Rough figures, taken from calculations and perturbed at random

According to approximate HSE06, a complex of tungsten replacing a hafnium atom and an O_i interstitial in HfZrO4 (Pc) (an ordered alloy) has a charge-conserving binding energy for W_Hf(0) + O_i(-2) → W_Hf–O_i(-2) of 0.26 eV.